Estimated by a model fitted to DFT

1. ferroelectric orthorhombic HfO2, nearest-neighbor pair of a Li_i interstitial and La at a Hf site: ML-estimated HSE06 charge-conserving binding energy for La_Hf(-1) + Li_i(-2) → La_Hf–Li_i(-3) 0.35 eV
2. α-Al2O3, Li on Al's site next to interstitial Mn: surrogate HSE06 binding energy when E_F lies at mid-gap 2.03 eV
3. tetragonal rutile SnO2, complex of an Al atom occupying a Sn site and a C interstitial: surrogate HSE06 binding energy of the complex formed via Al_Sn(-1) + C_i(+4) → Al_Sn–C_i(+3) 3.1 eV
4. w-AlN, nearest-neighbour pair of the Fe_i defect and B at a site normally held by Al: ML-predicted HSE06 binding energy with pair and constituents neutral 0.8 eV
5. silicon, nearest-neighbour configuration of the In-on-Si substitution and substitutional Ag on the Si site: ML-estimated HSE06 complex binding energy for total charge 0 1.37 eV
6. zinc-blende GaAs, first-neighbour pair formed by Si at a site normally held by As and the Sr-on-Ga substitution: estimated HSE06 binding energy (positive if they attract) (Si_As(-1) + Sr_Ga(+1) + h⁺ → Si_As–Sr_Ga(+1)) 0.72 eV
7. cubic BN, nearest-neighbor pair of the nitrogen vacancy and a Mg_B substitution: surrogate HSE06 binding energy (positive if they attract) (Mg_B(-1) + v_N(-1) → Mg_B–v_N(-2)) 2.33 eV
8. zinc-blende InP (F-43m), nearest-neighbor pair of substitutional silicon on the indium sublattice and a nitrogen atom occupying a phosphorus site: ML-predicted HSE06 binding energy (positive if they attract) (Fermi level at mid-gap) -0.09 eV
9. tungstenite (WS2) (P63/mmc), C at a W site paired with a Lu atom occupying a W site: ML-predicted HSE06 complex binding energy, C_W(0) + Lu_W(-1) → C_W–Lu_W(-1) 0.85 eV
10. c-In2O3, C on the In site next to C in place of one O atom: ML-estimated HSE06 binding energy (positive if they attract) (C_In(+1) + C_O(+2) + e⁻ → C_In–C_O(+2)) 3.25 eV
11. beta-Si3N4, N vacancy beside Hf in place of one Si atom: ML-estimated HSE06 neutral complex dissociation energy 1.78 eV
12. 4H-SiC, Al-on-C substitution and a single B atom replacing C side by side: ML-predicted HSE06 neutral binding energy 1.33 eV